However they are worded, all statements below give machine-learned estimates of the named method's results, not calculations or measurements. Some random noise has been added.

Entry for the amorphous Hf0.5Zr0.5O1.45N0.36/Si(001) interface with substitutional As on the Si site (remark: an idealized interface; a learned potential made the glass): ML-predicted r2SCAN interfacial dopant segregation energy = about -0.9 eV.
The ML-predicted r2SCAN data give the interfacial segregation energy (energy at the preferred interface site, taking the semiconductor interior as zero) for one Au atom in an interstitial position at the boundary between Si(111) and a film of ScRu (relaxed from COD 1523180) (remark: an idealized interface) as about -2.1 eV.
Applied to an extra Mn atom on the monolayer adjacent to the Hf adatom in monolayer MoTe2, ML-predicted HSE06 gives the binding energy (drop in energy from two distant neutral defects to one neutral pair) as about 0.9 eV.
This section concerns the Fe interstitial sitting between the WSi2 film and the Si(001) surface (remark: an idealized interface), whose best-site segregation energy in ML-predicted r2SCAN is -2.1 eV.
The relaxed separation energy per unit area obtained with ML-predicted r2SCAN+rVV10 for a film of Ga(010) on FeB-type TiSi(001) with 1.44 ML of C at the interface (remark: this method has passed no lab check, and failed one on pairs that react) is 1.8 J/m².
Going by ML-predicted r2SCAN, the segregation energy (minimum dopant energy over interface sites minus its energy within the semiconductor) for an interstitial Au atom sitting between the ZrGa film and the Si(110) surface (remark: an idealized interface) should be -2.40 eV.
In the case of the Pt_i defect next to Na on the Zn sublattice in zinc-blende ZnS, the neutral-state binding energy from ML-predicted HSE06 is 2.6 eV.
ML-predicted r2SCAN | interstitial Co located at the Si(110)/YB12 boundary (remark: an idealized interface) | segregation energy per dopant atom | -0.9 eV
The ML-predicted HSE06 result for the pair binding energy of anatase TiO2 containing S at an interstitial site and one Co atom in an interstitial position as nearest neighbours (remark: all defects neutral) is 2.2 eV.
For anti-CdI2-type Ta2C(0001) coated with Cr(110), with F at a dose of 1.2e15 cm^-2 at the boundary (remark: not checked against measurements), ML-predicted r2SCAN gives the relaxed separation work (lower of the values for leaving the impurity on the film or on the substrate) as 1.0 J/m2.
We consider a layer of Au(001) on a substrate of rutile-type IrO2(110) with 6.3 S atoms per square nanometre sandwiched between them (remark: this method has passed no lab check, and failed one on pairs that react), for which the ML-predicted r2SCAN+rVV10 work of separation after relaxation is about 0.9 J/m².
ML-predicted HSE06 defect binding energy (pair and separate parts all uncharged, positive means bound) for one N atom adsorbed on the sheet immediately neighbouring an added vanadium atom on top of the layer in monolayer WSe2: 2.8 eV.
For a system consisting of a single Sc interstitial at the interface of Si(001) with an overlayer of amorphous Nb2O5 (remark: an idealized interface; a learned potential made the glass), the ML-predicted r2SCAN interfacial segregation energy (energy at the preferred interface site, taking the semiconductor interior as zero) is -3.8 eV.
